Estimated by a model fitted to DFT

## Pm-3m FeNi3(100) on Pnma Cr3C2(001)
ML-estimated r2SCAN+rVV10 results
ideal work of separation: 5.42 J m⁻²

## Pm-3m SrMg(110) on Pm-3m BaZrO3(110)
ML-estimated r2SCAN+rVV10 results
remark: this method failed a lab check: work of separation
ideal work of separation: 1.57 J m⁻²

## MnPd(001)/YPd3(100)
ML-estimated r2SCAN+rVV10 results
ideal work of separation: 4.35 J m⁻²

## Pm-3m TbMg(111) on P63/mmc InSe(0001)
ML-estimated r2SCAN+rVV10 results
remark: this method failed a lab check: work of separation
ideal work of separation: 2.08 J m⁻²

## Au(100)/ScTaO4(110)
ML-estimated r2SCAN+rVV10 results
remark: this method failed a lab check: work of separation
ideal work of separation: 0.69 J m⁻²

## hexagonal BN(0001)/cubic ZnS(111)B
ML-estimated r2SCAN+rVV10 results
ideal work of separation: 0.36 J m⁻²

## Nb2GaC(0001)/GaAs(110)
ML-estimated r2SCAN+rVV10 results
remark: this method failed a lab check: work of separation
ideal work of separation: 3.04 J m⁻²

## TiGe2(111)/TaC(100)
ML-estimated r2SCAN+rVV10 results
ideal work of separation: 1.48 J m⁻²

## P4/mmm FePd(001) on Fm-3m BaO(100)
ML-estimated r2SCAN+rVV10 results
remark: this method failed a lab check: work of separation
ideal work of separation: 1.96 J m⁻²

## I4/mcm Zr2Si(001) on R-3c GaBO3(10-11)
ML-estimated r2SCAN+rVV10 results
remark: this method failed a lab check: work of separation
ideal work of separation: 2.74 J m⁻²

## F-43m ScPtSb(110) on Pnma LaCrO3(100)
ML-estimated r2SCAN+rVV10 results
ideal work of separation: 1.81 J m⁻²

## Zr5Te4(100)/Ru2Si(001)
ML-estimated r2SCAN+rVV10 results
ideal work of separation: 2.89 J m⁻²

## PtTe2(0001)/Hf5Al3N(0001)
ML-estimated r2SCAN+rVV10 results
ideal work of separation: 1.91 J m⁻²

## ScNbO4(110)/hexagonal GaN(10-10)
ML-estimated r2SCAN+rVV10 results
ideal work of separation: 1.16 J m⁻²

## TiSi(110)/SiO2(110) (I-42d)
ML-estimated r2SCAN+rVV10 results
remark: this method failed a lab check: work of separation
ideal work of separation: 1.74 J m⁻²

## CaTi2O4(001)/tetragonal YSi2(103)
ML-estimated r2SCAN+rVV10 results
ideal work of separation: 1.73 J m⁻²

## P6/mmm MgB2(10-11) on R-3m Bi2Te2Se(0001)
ML-estimated r2SCAN+rVV10 results
remark: this method failed a lab check: work of separation
ideal work of separation: 0.58 J m⁻²

## NbAu2(10-10)/YMg(110)
ML-estimated r2SCAN+rVV10 results
ideal work of separation: 3.09 J m⁻²

## P-62m Pd2Ge(10-10) on Fm-3m Pd(111)
ML-estimated r2SCAN+rVV10 results
ideal work of separation: 3.34 J m⁻²

## Be(0001) deposited on MgO(001)
ML-estimated r2SCAN+rVV10 results
remark: this method failed a lab check: a work of adhesion's change between two substrates
ideal work of separation: 0.66 J m⁻²

## CuZn(110) deposited on C-terminated Ti3AlC(111)
ML-estimated r2SCAN+rVV10 results
remark: this method has passed no lab check, and failed one on pairs that react
ideal work of separation: 3.05 J m⁻²

## NdCd(110)/SrRuO3(100)
ML-estimated r2SCAN+rVV10 results
ideal work of separation: 3.56 J m⁻²

## KMgH3(110)/RbLaO2(10-14)
ML-estimated r2SCAN+rVV10 results
ideal work of separation: 0.4 J m⁻²

## fcc Co(111)/LaTe(100)
ML-estimated r2SCAN+rVV10 results
ideal work of separation: 2.04 J m⁻²